Estimates, from a fitted model

# ML-estimated refractive index; ML-estimated Debye temperature [K]; ML-estimated static dielectric constant
RbNaSO4: 1.50, 343, 6.2
SrCd3I8: 2.16, 122, 9.3
N2H8GeI6: 2.05, 147, 6.1
Cs2Pt3Se4: 2.67, 110, 10.1
Se0.75Te0.25O2: 2.09, 236, 17.4
Zn6S5Br2: 2.23, 257, 9.2
HBe4SbO7: 1.74, 728, 8.9
K0.8Na0.2FeS2O8: 1.69, 404, 8.2
NaZn4P3: 3.44, 311, 17.5
BaSrSiO4: 1.77, 393, 14.1
YNbZn2H2O7: 1.93, 430, 13.6
CaH2Ru2O6: 2.41, 421, 13.5
Ca2CuP2(H2S5)2: 2.15, 300, 9.6
AgLi7Ge2O8: 1.70, 497, 7.6
NiH8O4F2: 1.49, 466, 5.4
P2H8TeCl7I: 1.87, 156, 5.3